Estimated by a model fitted to DFT

surrogate r2SCAN gives vacancy-assisted diffusion of substitutional bromine on tellurium sites in CdTe (charge state +3) a migration barrier of 1.14 eV.

ML-HSE06 predicts that interstitial cobalt diffusion in SiC (F-43m) (3C, charge state +3) has a migration barrier of 3.71 eV.

ML-estimated r2SCAN predicts that interstitial bismuth diffusion in ZrO2 (P42/nmc) (tetragonal, charge state +5) has a migration barrier of 2.68 eV.

surrogate HSE06 predicts that interstitial hydrogen diffusion in GeO2 (P3121) (α-quartz, charge state -1) has a migration barrier of 0.68 eV.